These calculated values have been blurred a little, so none is exact.

We report the approximate r2SCAN unrelaxed work of separation for In on amorphous HfSiO4 (remark: a learned potential made the glass) as about 0.2 J/m².
The approximate r2SCAN unrelaxed work of separation for crystalline HfZr on amorphous HfO2 with 4.5 O/nm² between them (remark: a learned potential made the glass) is 3.25 J/m².
For the interface between Nb and a-Al2O3 (remark: a learned potential made the glass), the approximate r2SCAN unrelaxed work of separation is 2.46 J/m².
Applied to Nb3Pt on amorphous HfSiO4 (remark: a learned potential made the glass), approximate r2SCAN gives the unrelaxed work of separation as 1.4 J/m².
This section concerns the interface between largely disordered WY and a-HfO2, with 7 interfacial O atoms per nm² (remark: a learned potential made the glass), whose unrelaxed work of separation in approximate r2SCAN is about 4.42 J/m².
The unrelaxed work of separation for the interface between Ag3Sb and a-Al2O3 (remark: a learned potential made the glass), according to approximate r2SCAN, is 0.2 J/m².
The approximate r2SCAN unrelaxed work of separation for the interface between largely disordered RhTi and a-HfO2 (remark: a learned potential made the glass) is about 3.7 J/m².
Approximate r2SCAN puts the unrelaxed work of separation for the interface between largely disordered ZnZr and a-HfO2, with 4.5 interfacial O atoms per nm² (remark: a learned potential made the glass) at about 4.0 J/m².
This section concerns the interface between crystalline WAlN2 and a-ZrO2, with 4.5 interfacial O atoms per nm² (remark: a learned potential made the glass), whose unrelaxed work of separation in approximate r2SCAN is 5.6 J/m².
Applied to the interface between crystalline TaTi and a-HfSiO4, with 2 interfacial O atoms per nm² (remark: a learned potential made the glass), approximate r2SCAN gives the unrelaxed work of separation as 1.48 J/m².
For single-layer PtSe2 on a Nb2CS2 electrode, the unrelaxed work of separation expected from approximate r2SCAN+rVV10 is about 0.1 J/m².
Entry for largely disordered LuW on amorphous Al2O3 with 4.5 O/nm² between them (remark: a learned potential made the glass): approximate r2SCAN unrelaxed work of separation = 3.6 J/m².
[approximate r2SCAN] The unrelaxed work of separation for NiRe on amorphous ZrO2 (remark: a learned potential made the glass) is 2.24 J/m².
Approximate r2SCAN unrelaxed work of separation for the interface between crystalline Zr and a-Al2O3 (remark: a learned potential made the glass): 3.82 J/m².
